Please note that all values here are machine-learned estimates of the indicated method's results, not actual calculations or measurements. Some random noise has been added.

Going by surrogate r2SCAN, the dopant segregation energy (positive if the dopant prefers the semiconductor interior to every interface site) for Pt at an interstitial site at the junction of Eu and Si(001) (remark: an idealized interface) should be about -6.8 eV.
[surrogate r2SCAN] The relaxed work of separation for W(110) in contact with MoN(10-11) (δ-MoN structure) across an interface containing 12.8 atoms of C per square nanometre (remark: not checked against measurements) is 2.4 J/m2.
Question: For a single Sb atom replacing Ge paired with a single Ta interstitial at nearest-neighbour distance in Ge, what is the complex binding energy (sum of the two neutral formation energies minus that of the neutral pair) in surrogate HSE06? Answer: 0.2 eV.
If surrogate HSE06 is used for a pair of adjacent defects in SiGe, ordered as zinc blende (the real alloy is random) comprising H substituting for Ge and Zn on the Ge sublattice, the resulting pair dissociation energy (energy needed to split the neutral pair into isolated neutral defects) is 0.68 eV.
At the surrogate HSE06 level, the association energy (energy released on pairing, with all species neutral) for one Pt atom in an interstitial position and interstitial Co in adjacent positions in the SiGe (F-43m) lattice is about 1.1 eV.
For SiGe, ordered as zinc blende (the real alloy is random) containing an interstitial C atom and a single Ba atom replacing Ge as nearest neighbours, the pair stabilization energy (energy saved by combining two neutral defects into a neutral complex) at the surrogate HSE06 level of theory is about 1.9 eV.
For Nb substituting for Ge adjacent to interstitial Ag in quartz-type GeO2, surrogate HSE06 gives the pair binding energy (energy of the isolated neutral defects minus that of the neutral pair) as 0.87 eV.
Within surrogate HSE06, the defect-pair binding energy for the 1NN complex of Au on the Ge sublattice with Cr at an interstitial site in SiGe (F-43m) (remark: all defects neutral) comes to 1.6 eV.
The dopant segregation energy (positive if the dopant prefers the semiconductor interior to every interface site) that surrogate r2SCAN assigns to Ta at an interstitial site at the interface of Si(111) with an overlayer of Ta5Si3 (remark: an idealized interface) is -2.6 eV.
Estimated pair binding strength (energy by which the neutral pair lies below its separate neutral constituents) for the nearest-neighbour configuration of the Au interstitial and one Ti atom in an interstitial position in fluorite CaF2 (surrogate HSE06): 2.86 eV.
Using surrogate r2SCAN, we find that the interfacial segregation energy (energy at the preferred interface site, taking the semiconductor interior as zero) for an interstitial Na atom at the interface of Zn (hcp) on Si(110) (remark: an idealized interface) is -1.00 eV.
Result for SiGe, ordered as zinc blende (the real alloy is random) containing B at an interstitial site and interstitial Li as nearest neighbours (remark: all defects neutral), surrogate HSE06 level, defect-pair binding energy: 1.3 eV.
